Estimates, from a fitted model

# ML-estimated modulus of elasticity [GPa]; ML-estimated heat of formation [eV per atom]; ML-estimated temperature of fusion [K]
AlBa$_{2}$C is 35 -0.18 1160
Zr$_{6}$Y$_{10}$O$_{27}$ is 210 -3.90 2645
SiSnMo is 280 -0.23 1830
C$_{3}$Cr$_{2}$Eu$_{2}$ is 140 -0.28 1646
Cr$_{0.98}$Rh$_{0.02}$N$_{0.97}$ is 420 -0.71 2206
Fe$_{2}$NbTaO$_{8}$ is 210 -2.46 1813
LiRbS$_{2}$ is 27 -1.14 832
Yb$_{1.5}$Fe$_{0.5}$Si$_{2}$O$_{7}$ is 170 -3.26 1899
TaLuS$_{4}$ is 61 -1.56 1647
Co2SF4 (Immm) is 74 -1.94 974
BiSc(YO3)2 is 160 -3.17 1997
ZrC$_{4}$H$_{4}$N is 41 -0.24 782
Sm$_{1.88}$La$_{0.12}$O$_{3}$ is 150 -3.77 2434
GeSb is 59 -0.02 716
Al$_{2}$YN$_{2}$ is 240 -1.44 2110
Er2Dy2Lu2Pb6O21 is 170 -2.31 1793